Estimates from a network trained on simulations for real and hypothetical materials

With ML-r²SCAN, quasi-harmonic to first order, we obtain for PdSiO4 (P2/m) a mean linear thermal expansion coefficient at 300 K from r2SCAN of 5.6 ppm/K.